Within ML-DFT-r2SCAN, intermetallic La4Ni4Ga in C2/m (remark: probably metallic, and in good metals electrons carry most of the heat) is found to have a minimum lattice thermal conductivity of 0.418 W/(m K).
Si5MoCr4 in P4/mmm was studied in ML-DFT-r2SCAN, where its elastic constant (C12) equals 113 GPa.
tetragonal Ga2AsP(100) [zincblende (110)] with a rhombohedral KNdS2(10-14) overlayer was studied in ML-r²SCAN+rVV10 with HSE06 band edges (remark: 4f levels left out), where its conduction offset (film less substrate) equals -0.18 eV.
Within ML-DFT-r2SCAN, intermetallic Sc4SrAl3 in Pmmm is found to have an elastic constant (C11) of 88 GPa.